Estimated by a model fitted to DFT

Crystal & Theory & Remark & Work of separation [J/m²] \\
\hline
LaZn5 (0001) on a Co2MnGe (100) substrate & ML-estimated r²SCAN+rVV10 & - & 3.71 \\
Fe (110) on MoN (10−10) & ML-estimated r²SCAN+rVV10 & this method has passed no lab check, and failed one on pairs that react & 3.49 \\
LaRh (010) on a LaScO3 (100) substrate & ML-estimated r²SCAN+rVV10 & this method failed a lab check: work of separation & 1.06 \\
R32 Ni3Se2(11-20) on Fd-3m Ca2Nb2O7(110) & ML-estimated r²SCAN+rVV10 & this method failed a lab check: work of separation & 1.04 \\
Ce (001) on ZnTiO3 (0001) & ML-estimated r²SCAN+rVV10 & this method failed a lab check: a work of adhesion's change between two substrates & 2.39 \\
PdCu3 (111) on an AlTi4N3 (0001) substrate & ML-estimated r²SCAN+rVV10 & - & 4.48 \\
WC (11-20) on a Bi3Se4 (0001) substrate & ML-estimated r²SCAN+rVV10 & - & 1.97 \\
Ti3AlN (100) on a Li3PO4 (101) substrate & ML-estimated r²SCAN+rVV10 & this method failed a lab check: work of separation & 0.86 \\
Sr (10-11) on a GdNbO4 (22-1) substrate & ML-estimated r²SCAN+rVV10 & this method failed a lab check: work of separation & 1.61 \\
Te (10-10) on a SrS2 (100) substrate & ML-estimated r²SCAN+rVV10 & - & 0.4 \\
Nb (110) on a CuGaTe2 (110) substrate & ML-estimated r²SCAN+rVV10 & this method failed a lab check: work of separation & 2.31 \\
WN (10-10) on a NdB3O6 (10-1) substrate & ML-estimated r²SCAN+rVV10 & this method failed a lab check: work of separation & 0.69 \\